These calculated values have been blurred a little, so none is exact

wurtzite GaN in P63mc, hexagonal, complex formed by Fe at the Ga position and Sn at the Ga position / approximate hybrid DFT (HSE06) / binding energy for p-type limit, EF = Ev (energy cost of separating the pair) 0.05 eV
ZnGaInO4 in P2/m, monoclinic, complex formed by Al at the Ga position and Li at the Zn position, alloy in an ordered configuration / approximate hybrid DFT (HSE06) / (0/-) level relative to the valence band maximum 0.38 eV
wurtzite ZnO, S diffusing interstitially, q = +2 / approximate hybrid DFT (HSE06) / migration barrier in the (0 0 1) plane 1.6 eV
alpha-quartz SiO2, complex formed by B at the Si position and an interstitial Cu atom / approximate hybrid DFT (HSE06) / binding energy for EF = Ev + Eg/2 (energy cost of separating the pair) 1.25 eV
Ge in Fd-3m, Ga migration by the vacancy mechanism, diamond-cubic, on Ge's site, paired with a vacancy of Ge, charge -2, unpaired electrons: 1 / approximate DFT (r2SCAN) (remark: The final single points moved r2SCAN's barrier by -0.14 eV, so it depends on the k-points, or on which electronic state a run finds; At the lowest form or the saddle a carrier is only weakly bound, and spreads over much of the supercell; The program warned of excitonic_instability at the lowest form or on the highest hop, so an electronic state may not be the lowest) / barrier to long-range migration in three dimensions 0.5 eV
molybdenite (MoS2) in P63/mmc, hexagonal, complex formed by C at the S position and F at the S position / approximate hybrid DFT (HSE06) / binding energy for C_S[-] + F_S[-] ⇌ (C_S–F_S)[2-] (energy cost of separating the pair) 0.98 eV
GaSb-I, complex formed by Si at the Sb position and Zn at the Ga position / approximate hybrid DFT (HSE06) / binding energy for n-type limit, EF = Ec (energy cost of separating the pair) -0.14 eV
theta-Al2O3 in C2/m, F on O's site next to a vacancy of O / approximate hybrid DFT (HSE06) / binding energy for EF = Ev + Eg/2 (energy cost of separating the pair) 0.03 eV
wurtzite BeO, Au diffusing interstitially, q = +1 / approximate DFT (r2SCAN) / migration barrier in the (0 0 1) plane 1.34 eV
zinc-blende BN, V_N-mediated S_N diffusion, q = +2 / approximate DFT (r2SCAN) / barrier to long-range migration in three dimensions 7.41 eV
β-Ga2O3 in C2/m, monoclinic, complex formed by Al at the Ga position and C at the O position / approximate hybrid DFT (HSE06) / (0/-) level relative to the valence band maximum 3.65 eV
tetragonal TiSrO3, complex formed by Al at the Ti position and Nb at the Ti position / approximate hybrid DFT (HSE06) (remark: sensitive to the host's soft mode; the perfect host can distort, which the reference lacks) / binding energy for n-type limit, EF = Ec (energy cost of separating the pair) -0.06 eV
zinc-blende BAs, Sn diffusing interstitially, q = +2 / approximate hybrid DFT (HSE06) (remark: r2SCAN's barrier changed by +1.13 eV from the smaller supercell to the larger, so it may not be converged in the cell's size; In r2SCAN the search met a form with two or more host atoms on other elements' sites, 2.9 eV under the path's top) / barrier to long-range migration in three dimensions 3.13 eV
monoclinic HfO2 in P21/c, Ca on Hf's site next to Y on Hf's site / approximate hybrid DFT (HSE06) / binding energy for Ca_Hf[2-] + Y_Hf[-] ⇌ (Ca_Hf–Y_Hf)[3-] (energy cost of separating the pair) -0.24 eV
bixbyite Y2O3, complex formed by Ge at the Y position and interstitial O / approximate hybrid DFT (HSE06) / binding energy for neutral defects (energy cost of separating the pair) 2.29 eV
diamond (C), complex formed by a Ge substitutional and interstitial C / approximate hybrid DFT (HSE06) / (0/-) level relative to the valence band maximum 3.2 eV